Neural-network predictions (not simulated directly)

Within ML-r2SCAN with HSE06 band edges, the TaB2/6H-SiC(000-1) interface (remark: this method failed a lab check) is found to have an n-type SBH of 0.2 eV. Within ML-r2SCAN+rVV10, C10H8Cl2In2N2 (space group P2_1/c) is found to have an effective mass of a hole (m*h) of 4 m0.